# Output of a DFT surrogate for materials that may not exist (not calculations)

[ML-r2SCAN+rVV10 with HSE06 band edges] P63/mmc Ti3Al(0001) on P63/mmc Sc2O2S(0001) (remark: this method failed a lab check): electron Schottky barrier = 0.5 eV
[ML-r2SCAN+rVV10 with HSE06 band edges] Fm-3m PrH2(111) on Fd-3m MgRh2O4(100) (remark: this method failed a lab check; 4f levels left out): electron Schottky barrier = 1.6 eV
[ML-r2SCAN+rVV10 with HSE06 band edges] C49 ZrSi2 (021)/hexagonal NaO (10-10) Schottky contact (remark: this method failed a lab check): electron Schottky barrier = 1.2 eV
[ML-r2SCAN+rVV10 with HSE06 band edges] hexagonal MgB2 (10-10)/cubic Ag2O (100) Schottky contact (remark: this method failed a lab check): electron Schottky barrier = 0.0 eV
[ML-r2SCAN+rVV10 with HSE06 band edges] fcc Al (100)/cubic BaO (100) Schottky contact (remark: this method failed a lab check): electron Schottky barrier = 0.4 eV
[ML-r2SCAN+rVV10 with HSE06 band edges] P63/mmc Mg(0001) on P-4m2 GaInAs2(112) [zincblende (110)] (remark: this method failed a lab check): electron Schottky barrier = 0.0 eV
[ML-r2SCAN+rVV10 with HSE06 band edges] fcc Au (111)/trigonal SnS2 (0001) Schottky contact (remark: this method failed a lab check): electron Schottky barrier = 0.3 eV
[ML-r2SCAN+rVV10 with HSE06 band edges] rutile IrO2 (100)/monoclinic ZrSe3 (001) Schottky contact (remark: this method failed a lab check): electron Schottky barrier = 0.4 eV